Co₂CN₇ in I4/m
functional: ML-r²SCAN+rVV10
size of the spin polarisation at Fermi level: 23.4 %

HoY2O4F in P-1
functional: ML-HSE06
remark: 4f levels left out
predicted least direct gap: 6.10 eV

Cs2P3 in Fmmm
functional: ML-r²SCAN+rVV10
mean phonon frequency: 169 cm-1

Ir5Si3 in I4/mcm, neutral Si vacancy
functional: ML-r²SCAN
change of the net moment by a vacancy: 0.001 μB

Sr₂RhC in Immm
functional: ML-r²SCAN+rVV10
states at Fermi level with spin-orbit coupling: 0.582 per eV per atom

MgZr₄Zn₈ in I4/mmm
functional: ML-r²SCAN
interband ε2 (0.75 eV): 45.9

MgZrSb in I4/mmm, V(Sb) (q = 0), Sb-rich
functional: ML-r²SCAN
change of net moment: 0.01 μB

Ti₂AlGe in P2₁/m
functional: ML-r²SCAN
reflectance (550 nm): 48.8 %

Ca3Al2As4 in C2/c, at 300 K
functional: ML-r²SCAN+rVV10
four phonon percent of heat carrying phonons scattering: 11.3

PtBaSe in Pca2₁
functional: ML-r²SCAN
largest clamped film e31f: 0.325 C/m²

Ga₅P₃Se₂O in Pmm2
functional: ML-r²SCAN
largest longitudinal g: 33 mV m/N

cubic PtSn₂(110) covered by cubic ErAs(100)
functional: ML-r²SCAN+rVV10
contact potential: -0.40 eV